Machine-learning estimates, not calculations

monoclinic HfO2 (P21/c), Nb on Hf's site next to Se on O's site by ML-HSE06 → energy released by the reaction Nb_Hf(-1) + Se_O(0) → Nb_Hf–Se_O(-1) 0.63 eV
Al2O3 (R-3c), C migration by the interstitial mechanism, corundum, charge +2 by ML-estimated r2SCAN → migration barrier 2.44 eV
bixbyite In2O3, 1NN complex of P on the O sublattice with Cu substituting for In by surrogate HSE06 → binding energy evaluated at the host's own trapped hole's level 2.52 eV
wurtzite ZnO, Be on the Zn sublattice in the first coordination shell of a single O vacancy by surrogate HSE06 (remark: shallow levels aren't counted) → E(+2/0) − E_VBM 2.05 eV